Estimated by a model fitted to DFT

formula  functional  remark  work per unit area to separate the interface into two free surfaces [J/m²]
PdSi (011)/AlP (100)  ML-predicted r²SCAN+rVV10  this method failed a lab check: work of separation  1.9